ML-r²SCAN predicts that hexagonal HoAc (20-21) (P6_3/mmc) has a specific surface energy of 0.81 J m-2. ML-r²SCAN gives triclinic NiBe15O16 (121) (P1) a specific surface energy of 1.40 J m-2. ML-r2SCAN+rVV10 predicts that orthorhombic EuSr2Na3Sb2As (001) (Amm2) has a specific surface energy of 0.63 J m-2. ML-r2SCAN+rVV10 predicts that tetragonal InGeSbO6 (110) (P4_2nm) has a specific surface energy of 1.38 J m-2.